1. amorphous Ge22Sb16Te62: ML-r2SCAN+D3 (remark: a learned potential made the glass) predicted gap without tail states 0.93 eV
2. a-Ta$_{0.46}$La$_{0.32}$Si$_{0.22}$O$_x$: ML-DFT (r2SCAN) (remark: a learned potential made the glass) predicted gap with tail states 4.01 eV
3. a-Zn$_{0.43}$Mg$_{0.41}$Ti$_{0.11}$Si$_{0.05}$O$_x$: ML-hybrid DFT (HSE06) (remark: a learned potential made the glass) predicted gap with tail states 4.12 eV
4. a-Ga–Si–S (7 at.% Ga, 41 at.% Si and 52 at.% S): ML-hybrid DFT (HSE06) (remark: a learned potential made the glass) predicted gap without tail states 2.72 eV
5. a-Si$_{0.46}$Y$_{0.31}$Sc$_{0.16}$Al$_{0.07}$O$_x$: ML-DFT (r2SCAN) (remark: a learned potential made the glass) predicted gap with tail states 4.54 eV
6. amorphous Al45Si42La13 oxynitride with 39% N: ML-hybrid DFT (HSE06) (remark: a learned potential made the glass) predicted gap with tail states 4.17 eV
7. a-Si$_{0.44}$La$_{0.43}$Ti$_{0.07}$Al$_{0.06}$O$_x$: ML-hybrid DFT (HSE06) (remark: a learned potential made the glass) predicted gap with tail states 5.12 eV
8. a-Ga–Ge–As–Se (11 at.% Ga, 12 at.% Ge, 23 at.% As and 54 at.% Se): ML-hybrid DFT (HSE06) (remark: a learned potential made the glass) predicted gap without tail states 2.12 eV
9. a-Mg$_{0.51}$Si$_{0.35}$Sr$_{0.14}$O$_x$: ML-DFT (r2SCAN) (remark: a learned potential made the glass) predicted gap with tail states 4.14 eV
10. a-Si–As–Te–Se (22 at.% Si, 35 at.% As, 36 at.% Te and 7 at.% Se): ML-r2SCAN+D3 (remark: a learned potential made the glass) predicted gap without tail states 1.32 eV
11. amorphous Si72Al16Y12 oxide: ML-hybrid DFT (HSE06) (remark: a learned potential made the glass) predicted gap with tail states 5.92 eV
12. a-Ge–Sb–Se–S (7 at.% Ge, 13 at.% Sb, 75 at.% Se and 5 at.% S): ML-r2SCAN+D3 (remark: a learned potential made the glass) predicted gap without tail states 1.38 eV